# Properties predicted by machine learning for known or invented materials (not simulated directly)

Calculations on Al2CdAs2Te in #36 with ML-HSE06 yield a high-frequency relative permittivity of 8.1.